Estimates, from a fitted model

RbZrTlTe3 (rubidium zirconium thallium telluride) / ML-estimated room-temperature thermal conductivity / 0.0061 W/(cm K)
Mn3SnTe4 / ML-estimated fundamental band gap / 0.93 eV
CeSbSSe2 / ML-estimated room-temperature thermal conductivity / 0.0057 W/(cm K)
SmAlSe3 (samarium aluminum selenide) / ML-estimated fundamental band gap / 1.48 eV